Surrogate-model predictions for possibly hypothetical materials (not first-principles results)

[ML-r²SCAN] GaCo3As2 in C2/m, No. 12: density of states at the Fermi level = 0.392 per eV per atom
[ML-r²SCAN] KMg4Pt4 in P4_2/nmc, No. 137: density of states at the Fermi level = 0.320 per eV per atom
[ML-r²SCAN] Sc3Ni2Zr4 in C2/m, No. 12: density of states at the Fermi level = 0.98 per eV per atom
[ML-r²SCAN] Mg9Sc6Ti60Cu5 in I4_1md, No. 109: density of states at the Fermi level = 0.85 per eV per atom
[ML-r²SCAN] ZrSnS2 in R-3m: density of states at the Fermi level = 0.510 per eV per atom
[ML-r²SCAN] BaCoGa2 in Cmcm, No. 63: density of states at the Fermi level = 0.498 per eV per atom
[ML-r²SCAN] Hf2V2Ru in I4/mmm, No. 139: density of states at the Fermi level = 0.583 per eV per atom
[ML-r²SCAN] La2Mg3Cu4 in P4mm, No. 99: density of states at the Fermi level = 0.650 per eV per atom